All results below come from a machine-learned surrogate that estimates what the named method would give; none is a calculation or measurement. Some random noise has been added.

The ML-r2SCAN functional places the interface segregation energy (lowest-energy interface site minus semiconductor bulk site) for N at a site normally held by Si where TiOs (relaxed from COD 1537945) meets Si(111) (remark: an idealized interface) at about -3.2 eV.
Modelling the Cu (fcc)/Si(111) interface with an extra W atom between lattice sites (remark: an idealized interface) with ML-r2SCAN, one finds that the segregation energy (final minus initial energy as the dopant leaves the semiconductor interior for the best interface site) is -1.3 eV.
For substitutional Bi at the interface that Si(111) forms with ErAu (remark: an idealized interface), the segregation energy (final minus initial energy as the dopant leaves the semiconductor interior for the best interface site) expected from ML-r2SCAN is about -1.10 eV.
For the NiGa/SiGe(001) interface with the Mg-on-Si substitution (remark: an idealized interface), the segregation energy (minimum dopant energy over interface sites minus its energy within the semiconductor) expected from ML-r2SCAN is -1.8 eV.
We report the ML-r2SCAN energy of segregation (dopant at the optimal interface site minus dopant in the semiconductor) for an interstitial Cr atom placed at the ErSi (CrB type)-on-Ge(110) interface (remark: an idealized interface) as -2.8 eV.
For reference, the ML-r2SCAN best-site segregation energy (interface minus semiconductor interior) for interstitial B located at the Si(001)/TiN (rock salt) boundary (remark: an idealized interface) is about -2.76 eV.
Within ML-r2SCAN, the interface segregation energy (referenced to the dopant inside the semiconductor, negative if the best interface site attracts it) for one S atom in place of a host Ge atom at the interface that Ge(001) forms with Tl (remark: an idealized interface) comes to -2.5 eV.
Property: interfacial segregation energy (energy at the preferred interface site, taking the semiconductor interior as zero); system: a single Co interstitial at the interface between Mg (hcp) and Si(001) (remark: an idealized interface); ML-r2SCAN value: -2.09 eV.
Q: What is the ML-r2SCAN segregation energy per dopant atom for substitutional Te located at the SiGe(001)/Sc2Sb (relaxed from COD 8100587) boundary (remark: an idealized interface)? A: -2.72 eV.
For the segregation energy (best interface site versus semiconductor bulk, negative values favour pile-up) of substitutional In located at the Si(110)/Ru (hcp) boundary (remark: an idealized interface), ML-r2SCAN yields about -1.24 eV.
The segregation energy obtained with ML-r2SCAN for the Hf3Si2/Si(111) interface with an interstitial O atom (remark: an idealized interface) is -1.59 eV.
Checked the ML-r2SCAN solute segregation energy (energy with the dopant at its preferred interface site less that with it in the semiconductor) for a single Ag interstitial at the interface of Os on Ge(001) (remark: an idealized interface) and got -2.04 eV.
ML-r2SCAN segregation energy per atom (most stable interface position minus a position inside the semiconductor) for the Y5Sn3/Si(001) interface with a single Cl interstitial (remark: an idealized interface): -4.0 eV.
The ML-r2SCAN best-site segregation energy for interstitial O at the Si(111) face beneath a layer of Pt2Si (remark: an idealized interface) is -0.22 eV.
For an interface between LaC2 (relaxed from COD 4124622) and Si(001) containing the As_Si substitutional defect (remark: an idealized interface), the segregation energy (best interface site versus semiconductor bulk, negative values favour pile-up) at the ML-r2SCAN level of theory is -1.5 eV.
